According to ML-r2SCAN, Ru2Bi3Te (Pm) has a slope of ln(magnetic moment) vs. ln(volume) of 4.0. According to ML-r²SCAN+U, SrB2Mn2O7 (I4mm) has a slope of ln(magnetic moment) vs. ln(volume) of 0.2. At the ML-r²SCAN+U level, FrV(TeO4)2 (P-3) shows a slope of ln(magnetic moment) vs. ln(volume) of 0.0. At the ML-r2SCAN level, VCrGaC (P-3m1) shows a slope of ln(magnetic moment) vs. ln(volume) of 2.4. At the ML-r2SCAN level, Sr2Rh4RuSb3 (P-4m2) shows a slope of ln(magnetic moment) vs. ln(volume) of 1.7. At the ML-r2SCAN level, TiRu5Al4 (P4/mmm) shows a slope of ln(magnetic moment) vs. ln(volume) of 7.4. According to ML-r2SCAN, SbSnVS4 (Imma) has a slope of ln(magnetic moment) vs. ln(volume) of 0.4. According to ML-r²SCAN+rVV10, Mn3Nb8PbO24 (C2/m) has a slope of ln(magnetic moment) vs. ln(volume) of 0.1.